Estimated by a model fitted to DFT

At the ML-estimated r²SCAN+rVV10 level, Ag (001) on top of Y2O3 (110) (remark: this method failed a lab check: a work of adhesion's change between two substrates) shows a work of separation of 0.9 J/m^2.

According to ML-estimated r²SCAN+rVV10, TaSe3 (001) (P21/m) on Cu3TaSe4 (110) (P-43m) (remark: this method failed a lab check: work of separation) has a work of separation of 0.5 J/m^2.

At the ML-estimated r²SCAN+rVV10 level, TaP (001) (I41md) on Ag2BaSnSe4 (001) (I222) (remark: this method failed a lab check: work of separation) shows a work of separation of 2.7 J/m^2.

According to ML-estimated r²SCAN+rVV10, NaYS2 (0001) (R-3m) on Zn3Mo2O9 (001) (P21/m) has a work of separation of 0.8 J/m^2.

According to ML-estimated r²SCAN+rVV10, TiAlN2 (001) (P4/mmm) [rock salt (100)] on TlAsS2 (001) (P21/c) (remark: this method failed a lab check: work of separation) has a work of separation of 1.4 J/m^2.

At the ML-estimated r²SCAN+rVV10 level, CoSi (111) (P213) on GdTaO4 (010) (P2/c) (remark: this method failed a lab check: work of separation) shows a work of separation of 1.2 J/m^2.

According to ML-estimated r²SCAN+rVV10, K2Pt (110) (Fm-3m) on ScNiSb (110) (F-43m) has a work of separation of 1.4 J/m^2.

At the ML-estimated r²SCAN+rVV10 level, Dy2O3 (110) (Ia-3) on HfSe3 (001) (P21/m) shows a work of separation of 0.5 J/m^2.

According to ML-estimated r²SCAN+rVV10, Mo3B2 (100) (P4/mbm) on Pt (100) (Fm-3m) has a work of separation of 5.3 J/m^2.

At the ML-estimated r²SCAN+rVV10 level, MoO2 (100) (P42/mnm) on As2S3 (010) (P21/c) (remark: this method failed a lab check: work of separation) shows a work of separation of 0.3 J/m^2.

At the ML-estimated r²SCAN+rVV10 level, CuBS2 (101) (I-42d) on In2Si2O7 (110) (C2/m) shows a work of separation of 1.1 J/m^2.

At the ML-estimated r²SCAN+rVV10 level, LaZn (100) (Pm-3m) on NiSi (001) (Pnma) shows a work of separation of 3.1 J/m^2.